# Output of a DFT surrogate for known or invented materials (not calculations)

| Crystal | Symmetry | Functional | Result |
|---|---|---|---|
| KNaRe₂O₄ | P6₃/mmc, no. 194 | ML-r²SCAN | electronic permittivity 5.00 |
| Cs₁₆Sr₁₆SbAs₇P₈ | P4mm, no. 99 | ML-r²SCAN | electronic permittivity by r2SCAN 5.73 |
| Pt2Sc2O7 | C2/c | ML-r²SCAN | electronic permittivity 6.44 |
| SiAg₆Ru₂O₁₀ | P2₁2₁2₁, no. 19 | ML-r²SCAN | electronic permittivity 9.1 |